Within ML-DFT-r2SCAN, Cu1 H4 K2 (space group Pnma, No. 62) is found to have a static dielectric constant κ of 7.2.

Ca3 H2 Sn1 (space group Cmcm, No. 63) was studied in ML-DFT-r2SCAN, where its static dielectric constant κ equals 22.1.

Within ML-r²SCAN+U and HSE06, Ga1 Mn2 O7 Sr2 Y1 (space group Pna2$_{1}$, No. 33) is found to have a static dielectric constant κ of 13.5.

Within ML-DFT-r2SCAN, Ba3Zn3Ir2O10 (space group P4212) is found to have a static dielectric constant κ of 18.5.

Ca(H$_{2}$AsO$_{4}$)$_{2}$·H$_{2}$O (space group P$\bar{1}$, No. 2) was studied in ML-r²SCAN and r²SCAN+rVV10, where its static dielectric constant κ equals 6.16.

Ca1 Nb2 O21 V6 (space group C2/m, No. 12) was studied in ML-DFT-r2SCAN, where its static dielectric constant κ equals 34.6.

H4 N1 O4 Rb1 S1 (space group Pnma, No. 62) was studied in ML-DFT-r2SCAN, where its static dielectric constant κ equals 5.81.

Within ML-r²SCAN+U and HSE06, Fe6 La4 O44 Sr2 W9 (space group P$\bar{1}$, No. 2) is found to have a static dielectric constant κ of 20.4.

C$_{28}$H$_{22}$Br$_{4}$O$_{4}$ (space group P$\bar{1}$, No. 2) was studied in ML-DFT-r2SCAN, where its static dielectric constant κ equals 4.14.

ZnCdGa2P2Se2 (space group P-1) was studied in ML-r²SCAN and r²SCAN+rVV10, where its static dielectric constant κ equals 11.0.

Au2 Ga2 S1 Se3 (space group C2, No. 5) was studied in ML-DFT-r2SCAN, where its static dielectric constant κ equals 10.4.

Within ML-DFT-r2SCAN, As2 Ba1 F1 Nb1 O9 Ra1 (space group P3$_{1}$, No. 144) is found to have a static dielectric constant κ of 11.7.